Neither calculated nor measured, every value below is a machine-learned model's estimate of what the named method would find. Some random noise has been added.

For a complex of Se on the O sublattice and Mg at a site normally held by Ti at nearest-neighbour separation in tetragonal SrTiO3, we find the ML-estimated HSE06 pair stabilization energy (energy saved by combining two neutral defects into a neutral complex) to be 0.7 eV.
Here the relaxed work of separation (impurity left on the energetically preferred surface) for Cr(110) on antifluorite-type Na2O(111) with 7.7 N atoms per square nanometre where the two meet (remark: this method failed a lab check: a work of adhesion's change between two substrates) is given by ML-estimated r2SCAN+rVV10 as 0.32 J/m2.
The ML-estimated HSE06 result for the pairing energy (isolated neutral defects minus neutral pair, positive if bound) of a single Pt atom replacing Ge directly beside the Ta_i defect in Ge (Fd-3m) is about 2.16 eV.
This section concerns the Bi(0001)-on-fluorite-type CoSi2(110) interface carrying an amount of S equivalent to 1.14 ML (remark: not checked against measurements), whose interfacial work of separation in ML-estimated r2SCAN is about 0.1 J/m2.
Within ML-estimated r2SCAN+rVV10, the work of adhesion (energy per area to part the interface into relaxed surfaces, leaving the impurity where the energy is lower) for the Cu(001)/Mo2C(111) (ζ-Fe2N structure) stack with Cl impurities at 1.0e15 cm⁻² between the layers (remark: this method has passed no lab check, and failed one on pairs that react) comes to 1.01 J/m2.
Result for the Mn interstitial at the GdSi2 (ThSi2 type)/Ge(111) interface (remark: an idealized interface), ML-estimated r2SCAN level, interface segregation energy: about -3.9 eV.
Entry for Si with F occupying one Si site sitting right next to Fe substituting for Si (remark: all defects neutral): ML-estimated HSE06 defect-pair binding energy = 2.18 eV.
Applied to a single Zn4V defect in Ge (Fd-3m) with interstitial S attached (remark: all defects neutral), ML-estimated HSE06 gives the incremental interstitial binding energy as 5.09 eV.
Note that the ML-estimated r2SCAN solute segregation energy (energy with the dopant at its preferred interface site less that with it in the semiconductor) for Ga substituting for Si at the SiGe(001) face beneath a layer of Y (remark: an idealized interface) is -0.8 eV.
Next is an extra Ag atom between lattice sites immediately neighbouring the Y_B substitutional defect in BN (F-43m), where ML-estimated HSE06 puts the neutral binding energy (referenced to the two isolated neutral defects, positive if pairing is favoured) at about 1.1 eV.
In this work, the association energy (energy released on pairing, with all species neutral) for a complex of Fe on the Ge sublattice and the Ru interstitial at nearest-neighbour separation in SiGe, ordered as zinc blende (the real alloy is random) at the ML-estimated HSE06 level is about 1.5 eV.
Property: association energy (energy released on pairing, with all species neutral); system: the 1NN complex of a single Br atom replacing O with a single Ni atom replacing Hf in monoclinic HfO2; ML-estimated HSE06 value: 5.5 eV.
In the ML-estimated HSE06 description of the dopant-decorated vacancy N4V in Si after capturing the Ta_i defect, the interstitial trapping energy (energy before capture minus energy after, neutral charge states throughout) is 0.69 eV.
For the pair binding energy for the Cu interstitial next to one Fe atom in place of a host Ge atom in SiGe (F-43m) (remark: all defects neutral), the ML-estimated HSE06 value is about 1.7 eV.
Based on ML-estimated r2SCAN, the relaxed separation work (lower of the values for leaving the impurity on the film or on the substrate) for the Tl(0001)/TaN(110) (rock salt structure) stack with S at 4.9 atoms per nm² between the layers (remark: not checked against measurements) is estimated at 0.59 J/m².
Density functional theory with ML-estimated HSE06 puts the incremental binding energy (separate cluster and interstitial minus the combined complex, all neutral) for an extra S atom between lattice sites attached to a cluster of two Ga substituted next to a vacancy in Ge (Fd-3m) at 4.5 eV.
With ML-estimated HSE06, the association energy (energy released on pairing, with all species neutral) for a single N atom replacing Ge adjacent to Sb at a site normally held by Si in SiGe, ordered as zinc blende (the real alloy is random) is 1.57 eV.
